Rough figures, taken from calculations and perturbed at random.

Approximate DFT-r2SCAN unrelaxed work of separation for LaSn on amorphous HfO2 (remark: a learned potential made the glass): about 2.43 J m-2.
Next is migration of the sulfur interstitial in zinc-blende aluminum arsenide (F-43m, q=0), where approximate DFT-r2SCAN puts the Em (3D) at 0.88 eV.
Based on approximate r2SCAN+rVV10 with HSE06 band edges, the valence band offset of Si with respect to Sb2S3 for Fd-3m Si(100) on Pnma Sb2S3(100) is estimated at 0.63 eV.
The table lists the approximate DFT-r2SCAN segregation energy normalized by the number of defects for Cu Σ27(115) with C_i at GB site 1 (2× cell) as -0.7 eV.
The approximate DFT-HSE06 (2-/0) defect level below the bottom of the conduction band for the Ge_Al–V_N pair in wurtzite aluminum nitride is 0.74 eV.
Based on approximate PBE0, the (0/1+) defect level above the top of the valence band for the Ge_Al–Zn_Al pair in alpha-alumina is estimated at about 0.63 eV.
Checked the approximate r2SCAN with HSE06 band edges n-SBH for the AlN(000-1)–LaZn4 interface (remark: this method failed its lab check) and got 3.46 eV.
If you need the ΔΦBn for the Sb_Si defect coordinated to 1 Ge and 3 Si at site 1 in plane 5 of Si0.5Ge0.5/a-Ti0.33(Si,Ge)0.67 junction sample 4, approximate r2SCAN (VASP, relaxed) gives about -0.79 eV.
For the C_N–Mg_B pair in h-boron nitride (remark: C_N–Mg_B(-1) has rearranged away from the named sites; C_N–Mg_B(-2) has rearranged away from the named sites), the (2-/1-) defect level above the top of the valence band at the approximate DFT-HSE06 level of theory is about 2.75 eV.
